# Machine-learning estimates for real and hypothetical materials

According to ML-DFT-r2SCAN, the (010) AlY₃O₆ surface (Cmc2₁) has a tensile surface stress averaged over directions of -0.08 N/m. According to ML-DFT-r2SCAN, In₂Ni₉Ti (P4/mmm) has a transverse sound speed of 3.01 km/s.